Rough figures, taken from calculations and perturbed at random

[approximate DFT (r2SCAN)] GeO2 (space group No. 152), interstitial zirconium diffusion, α-quartz, 4+ charge state: migration barrier along [0 0 1] = 0.82 eV
[approximate hybrid DFT (HSE06)] Ga2O3 (space group No. 12), tin–vacancy pair moving on the gallium sublattice, β-phase, 2- charge state (remark: r2SCAN's barrier changed by -0.33 eV from the smaller supercell to the larger, so it may not be converged in the cell's size): migration barrier along [0 1 0] = 3.18 eV
[approximate hybrid DFT (HSE06)] ordered Hf0.5Zr0.5O2 (space group No. 7), interstitial silicon diffusion, ordered ferroelectric, 4+ charge state: migration barrier along [1 0 0] = 2.15 eV
[approximate DFT (r2SCAN)] NiSi2 (space group No. 225), phosphorus–vacancy pair moving on the silicon sublattice, fluorite-type: migration barrier for 3D percolation = 2.08 eV
[approximate DFT (r2SCAN)] Al2O3 (space group No. 12), interstitial manganese diffusion, θ-phase, neutral charge state, unpaired electrons: 3: migration barrier along [0 1 0] = 0.25 eV